Neural-network predictions for materials that may not exist:

Calculations on ordered CaBr0.8Cl1.2O4 (P2/m) with ML-r2SCAN+rVV10 shifted to the HSE06 gap yield a direct absorption at 589 nm of 0.0 per μm. Calculations on LiNH11B3 (Cc) with ML-r2SCAN+rVV10 shifted to the HSE06 gap yield a direct absorption at 589 nm of 0.0 per μm. With ML-r2SCAN shifted to the HSE06 gap, we obtain for LaSb3O9 (C2) a direct absorption at 589 nm of 0.0 per μm. Calculations on PtSn4Co6Mg3Se18O4 (R3) with ML-r2SCAN shifted to the HSE06 gap yield a direct absorption at 589 nm of 16.2 per μm. With ML-r2SCAN shifted to the HSE06 gap, we obtain for Pb2BO3F (P63/m) a direct absorption at 589 nm of 0.0 per μm. Calculations on the sodium mercury tungsten oxide Na2Hg2W3O12 (P21/c) with ML-r2SCAN shifted to the HSE06 gap yield a direct absorption at 589 nm of 0.0 per μm. Calculations on LaCu3In4O12 (Im-3) with ML-r2SCAN+U shifted to the HSE06 gap yield a direct absorption at 589 nm of 0.0 per μm. With ML-r2SCAN+rVV10 shifted to the HSE06 gap, we obtain for SeS2 (C2) a direct absorption at 589 nm of 0.0 per μm. With ML-r2SCAN shifted to the HSE06 gap, we obtain for Sc2Ge3N6 (C2/m) a direct absorption at 589 nm of 0.0 per μm. With ML-r2SCAN+U shifted to the HSE06 gap, we obtain for the calcium manganese fluoride CaMn2F6 (Pnnm) a direct absorption at 589 nm of 0.0 per μm. With ML-r2SCAN shifted to the HSE06 gap with spin–orbit coupling, we obtain for LiBiS2O8 (R-3) a direct absorption at 589 nm of 0.0 per μm. With ML-r2SCAN shifted to the HSE06 gap, we obtain for Cd3Ta2La2CaO12 (P213) a direct absorption at 589 nm of 0.0 per μm.